Estimates, from a fitted model

Columns: ML-estimated thermal conductivity [W/(m K)]; ML-estimated Young's modulus [GPa]; ML-estimated highest phonon frequency [cm⁻¹]
Cu3NbS3.33Se0.67 | 2.9 66 430
VCu3Se0.3S3.7 | 3.4 65 460
ruthenium phosphide (Ru$_4$P) | 12 273 400
TmNO$_4$ | 3.5 90 1400
Cd3Ge2Cl6 (P-31c) | 0.80 27.2 310
lanthanum cadmium gallium sulfide (LaCd$_3$Ga$_3$S$_9$) | 1.1 56 390
EuCuSeO | 2.0 84 390
Na$_2$PtSi$_2$Se$_6$ | 1.0 26.4 480